Estimates from a network trained on simulations for materials that may not exist (not first-principles results):

Zr3TeS5 (space group No. 157) by ML-r2SCAN+rVV10 → static dielectric constant 34
crystalline MoCaN2 on amorphous Al2O3 by ML-r2SCAN meta-GGA (remark: a learned potential made the glass) → unrelaxed work of separation 1.9 J/m²
BiB3O6 (BIBO) (space group No. 72), temperature: 300 by ML-r2SCAN meta-GGA → mean lattice thermal conductivity with one isotope of each element at 300 K by the Boltzmann equation in r2SCAN 4 W/(m K)
GeMoO4 (space group No. 65), (041) surface plane, from the bulk band edges by ML-r2SCAN+U → ionization energy 6.0 eV
Zn2Nb2Se5 (space group I-4) by ML-HSE06 hybrid DFT → predicted band gap 0.5 eV
V6AgAl (space group No. 200) by ML-r2SCAN meta-GGA → shear modulus 68 GPa
CsHgAsSe3 (space group No. 14), (110) surface plane by ML-r2SCAN+rVV10 → ionization energy 4.8 eV
Mg6B3H2Pd19 (space group No. 12), (010) surface plane by ML-r2SCAN meta-GGA → work function 4.3 eV
Zr3Pt4Sb4 (space group Immm), (011) surface by ML-r2SCAN+rVV10 → surface energy 1.1 J/m2
HfZrTiSe2 (space group I4/mmm) by ML-r2SCAN meta-GGA → phonon-limited resistivity at 300 K 28 μΩ cm
NbTeSe (space group No. 156), (0001) surface plane by ML-r2SCAN meta-GGA → surface energy 0.1 J/m2
Hf14TlZn7Bi2Se7 (space group No. 1) by ML-r2SCAN meta-GGA → plasma frequency 2.2 eV
Ti3TlS8 (space group No. 12) by ML-r2SCAN+rVV10 → predicted band gap 0.0 eV
β-Al0.25In0.5Ga1.25O3/β-AlGaO3 heterojunction on a (001) β-Al0.5Ga1.5O3 substrate by an ML model of a dielectric-dependent hybrid with spin–orbit coupling (remark: this method failed a lab check) → electron barrier from the first layer into the second 1.2 eV
BiOAt (space group No. 129) by ML-r2SCAN+rVV10 (remark: without LO-TO splitting) → highest zone-center phonon frequency 422 cm-1
W2Cr3Ge (space group No. 150) by ML-r2SCAN meta-GGA → plasma frequency 2.5 eV
ScIn3CuPb3O12 (space group No. 62) by ML-r2SCAN+U → shear modulus 63 GPa
R-3m LiCoO2(10-14) on C2/m Ga2O3(100) by ML-r2SCAN+rVV10 (remark: this method failed a lab check) → work of separation 2.4 J/m²
ScHfZnAl (space group No. 99) by ML-r2SCAN meta-GGA → shear modulus 51 GPa
BaPdC2 (space group P41) by ML-HSE06 hybrid DFT → predicted band gap 1.6 eV
Ir4CuGa3 (space group No. 166) by ML-r2SCAN meta-GGA → bulk modulus 252 GPa
CaGeSe2 (space group No. 31), Vac_Ge defect by ML-r2SCAN+rVV10 with HSE06 band edges (remark: further charges may be stable) → transition level above valence band (+1/0) 0.0 eV
Sc2TiAlN (space group No. 123) by ML-r2SCANh → predicted band gap 0.0 eV
C17H15N3S2 (space group No. 2), (10-1) surface plane, from the bulk band edges by ML-r2SCAN+rVV10 → ionization energy 5.1 eV
Mg5Zn5Se2S3O5 (space group No. 1), temperature: 300 by ML-r2SCAN+rVV10 → mean lattice thermal conductivity with one isotope of each element at 300 K by the Boltzmann equation in r2SCAN 11 W/(m K)
PdCu on BP(110) by ML-r2SCAN meta-GGA → interface energy 1.0 J/m²
La2AlP3 (space group C2/c) by ML-HSE06 hybrid DFT → electronic permittivity 11
amorphous Ge56Se44 by ML-HSE06 hybrid DFT (remark: a learned potential made the glass) → predicted gap without tail states 1.7 eV
TlBiSeCl2 (space group Pnma) by ML-HSE06 hybrid DFT → predicted band gap 2.3 eV
NaPb3Te4 (space group No. 65), (010) surface plane by ML-RPBE → adsorption energy of C by RPBE 4.3 eV
InAlAs (In fraction 0.0625)/AlPSb (Sb fraction 0.125) heterojunction on a (001) AlAs0.0625P0.9375 substrate by ML-HSE06 with spin–orbit coupling (remark: this method failed a lab check) → electron barrier from the first layer into the second -0.2 eV
MgZrTi6Ga2Pd (space group No. 12) by ML-r2SCAN meta-GGA → plasma frequency 2.0 eV